Formula, Space group, Method, Predicted band gap [eV]
Al(CH₂N₂)(CH₄N₂)(CH₅PO₃N₂)₂(PO₃)(OH)₂·H₂O, P1, ML-HSE06+D3, 5.76